Surrogate-model predictions

When Ag on Si's site next to Li on Si's site in 4H-SiC in P63mc is calculated with ML-predicted HSE (remark: shallow levels aren't counted), the transition level above valence band (-1/-2) is 1.33 eV.

We ran ML-HSE on Be on Hf's site next to W on Hf's site in monoclinic HfO2 in P21/c and found that its binding energy (positive if they attract) (between neutral defects) is 4.89 eV.

We ran surrogate HSE on the Cr<sub>i</sub>–Cr<sub>i</sub> pair in h-boron nitride (remark: shallow levels aren't counted) and found that its transition level below conduction band (+1/0) is 1.9 eV.

When the S<sub>O</sub>–Ni<sub>i</sub> pair in alpha-aluminum(III) oxide in R-3c is calculated with ML-estimated HSE (remark: shallow levels aren't counted), the transition level below conduction band (-1/-2) is 0.04 eV.

When the Zn<sub>Ga</sub>–C<sub>i</sub> pair in wurtzite gallium mononitride is calculated with surrogate HSE (remark: shallow levels aren't counted), the transition level above valence band (+1/0) is 1.84 eV.

We ran surrogate HSE on the H<sub>i</sub>–Li<sub>i</sub> pair in wurtzite aluminium nitride in P6<sub>3</sub>mc and found that its binding energy (positive if they attract) (between neutral defects) is 4.19 eV.

When Y-vacancy-assisted migration of Y-site W in cubic yttrium sesquioxide in Ia-3 (bixbyite, q=0) is calculated with ML-predicted r²SCAN, the migration barrier is 3.31 eV.

We ran estimated HSE on interstitial C diffusion in trigonal silicon(IV) oxide in P3<sub>2</sub>21 (α-quartz, q=-2) and found that its migration barrier is 2.08 eV.